crystal	symmetry	system	functional	remark	result
Ba2ZrO4	I4/mmm	Ni_Zr	ML-r2SCAN with HSE06 band edges	further charges may be stable	trap level Et − Ev (-1/0) 1.6 eV
DyHO	R-3m	Tm_Dy	ML-r2SCAN with HSE06 band edges	further charges may be stable; 4f levels left out	trap level Et − Ev (0/+1) 0.4 eV
Ti3Rh5 on Ga2AsSb(001)	-	-	ML-r2SCAN with HSE06 band edges	this method failed a lab check	n-SBH 0.1 eV
amorphous lanthanum titanium aluminum strontium oxide (Ti/(La+Ti+Al+Sr) = 0.22, Al/(La+Ti+Al+Sr) = 0.17, Sr/(La+Ti+Al+Sr) = 0.12)	-	-	ML-r²SCAN	a learned potential made the glass	static dielectric constant 20
Hf4NH5(0001)	R-3m	-	an ML model of the study of adsorption in HSE06 (starting from r2SCAN+rVV10's structures)	-	O adsorption energy (HSE06) -2.2 eV
Au3Zr on amorphous ZrO2	-	-	ML-r²SCAN	a learned potential made the glass	work of separation W_sep without relaxation 2.1 J m⁻²
LiLa2ScSi2O8F2	P21	-	ML-r2SCAN, quasi-harmonic to first order	-	r²SCAN orientation-averaged coefficient of linear thermal expansion at 300 K 9 ×10⁻⁶ K⁻¹
CaRuNiP2	I-4m2	-	ML-r²SCAN	-	predicted energy band gap 0.0 eV
RbSb2O4(PO4)	C2/c	-	ML-r²SCAN	-	E_form -1.9 eV per atom
Al4SiO8(20-1)	P21	-	ML-r²SCAN	-	specific surface energy 1.2 J m⁻²
Cu	Fm-3m	dilute Al solute	ML-r²SCAN	-	E_sol relative to the pure solute element -0.8 eV
K2RaNb2O7	I4/mmm	K and Ra on each other's sites, charge: 0	ML-r²SCAN	-	antisite pair formation energy (nearby sites) 0.6 eV
amorphous Al oxynitride with 45% N	-	-	ML-r2SCAN+rVV10	a learned potential made the glass	E_form -2.3 eV per atom
amorphous SiO2/HfO2 interface modified by an oxide layer of 50 at.% Ga and 50 at.% Ti on a cation basis	-	-	ML-r²SCAN	a learned potential made the glass; this method failed a lab check; the HfO2 is largely crystalline	ΔVT 0.05 V
Ir9Zn5B4	P-62m	-	ML-r²SCAN	-	plasma frequency 4.3 eV
TiIrZn3(11-1)	P21/m	-	an ML model of the study of adsorption in HSE06+D4 (starting from r2SCAN's structures)	-	energy change on oxygen adsorption using the HSE06 hybrid functional with Grimme's D4 dispersion -1.6 eV